A fitted model's guesses (not calculations):

| Crystal | Space group | Method | Enthalpy of formation [eV atom⁻¹] |
|---|---|---|---|
| Mn2Pt3S6 | C222, orthorhombic | ML-PBEsol | -0.43 |
| Ca16MnTa15O48 | P-1, triclinic | ML-r2SCAN+U | -3.21 |